The numbers that follow are not calculations or measurements: all are machine-learned estimates of what the specified method would give. Some random noise has been added.

In the ML-predicted r2SCAN description of the copper interstitial at the interface of Si (110) with an overlayer of TiAl2 (remark: an idealized interface), the segregation energy (energy change on moving the dopant from inside the semiconductor to its most stable interface site) is about -1.9 eV.
As for the vanadium interstitial where YGa2 (relaxed from COD 1523117) meets Si (001) (remark: an idealized interface), the segregation energy (final minus initial energy as the dopant leaves the semiconductor interior for the best interface site) with ML-predicted r2SCAN comes out at -2.0 eV.
If you need the dopant segregation energy for a single phosphorus atom replacing Ge at the Pt2Ge (Fe2P type)/Ge (001) interface (remark: an idealized interface), ML-predicted r2SCAN gives -1.7 eV.
For a system consisting of an interface between a-Lu2O3 and Ge (001) containing one sulfur atom in an interstitial position (remark: an idealized interface; a learned potential made the glass), the ML-predicted r2SCAN interface segregation energy (lowest-energy interface site minus semiconductor bulk site) is -1.8 eV.
When the Zn_Ge substitutional defect at the buried interface of WSi2 (MoSi2 type)-covered Ge (110) (remark: an idealized interface) is treated with ML-predicted r2SCAN, the segregation energy (minimum dopant energy over interface sites minus its energy within the semiconductor) is about -1.28 eV.
ML-predicted r2SCAN predicts the interfacial dopant segregation energy for an interstitial carbon atom placed at the a-Ta0.6Si0.4O2.3-on-Si (001) interface (remark: an idealized interface; a learned potential made the glass) to be -0.20 eV.
With exchange and correlation described by ML-predicted r2SCAN, the solute segregation energy (energy with the dopant at its preferred interface site less that with it in the semiconductor) for Mg on Ge (001) with an extra niobium atom between lattice sites at the interface (remark: an idealized interface) is about -2.1 eV.
What does ML-predicted r2SCAN give for the segregation energy (dopant energy at the best interface site minus that inside the semiconductor) of beryllium on the Si sublattice where HfGe2 meets Si (110) (remark: an idealized interface)? about -1.7 eV.
For the energy of segregation (dopant at the optimal interface site minus dopant in the semiconductor) for the Cr_i defect at the interface that Si (110) forms with V3Si (A15) (remark: an idealized interface), the ML-predicted r2SCAN value is about -2.0 eV.
Method: ML-predicted r2SCAN; property: interfacial segregation energy (energy at the preferred interface site, taking the semiconductor interior as zero); structure: an extra vanadium atom between lattice sites placed at the Re-on-Ge (110) interface (remark: an idealized interface); value: about -2.68 eV.
Question: For interstitial titanium in the interfacial region of NbCo2Ga (relaxed from COD 1524143)/Si (001) (remark: an idealized interface), what is the segregation energy (dopant energy at the best interface site minus that inside the semiconductor) in ML-predicted r2SCAN? Answer: about -1.6 eV.
Property: interface segregation energy (referenced to the dopant inside the semiconductor, negative if the best interface site attracts it); system: the Na_i defect sitting between the VSi2 (CrSi2 type) film and the Si (110) surface (remark: an idealized interface); ML-predicted r2SCAN value: -2.3 eV.
Based on ML-predicted r2SCAN, the segregation energy (best interface site versus semiconductor bulk, negative values favour pile-up) for vanadium at an interstitial site in the interfacial region of YIn3 (relaxed from COD 1539399)/Ge (111) (remark: an idealized interface) is estimated at about -1.5 eV.
Within the ML-predicted r2SCAN approximation, the interfacial dopant segregation energy for an interface between Ni4B3 and Si (001) containing the Hf_i defect (remark: an idealized interface) takes the value about -3.3 eV.
The table lists the ML-predicted r2SCAN interfacial dopant segregation energy for hafnium at an interstitial site at the interface of SiGe (001) with an overlayer of a-Al0.6Hf0.4O1.7 (remark: an idealized interface; a learned potential made the glass) as about -3.9 eV.
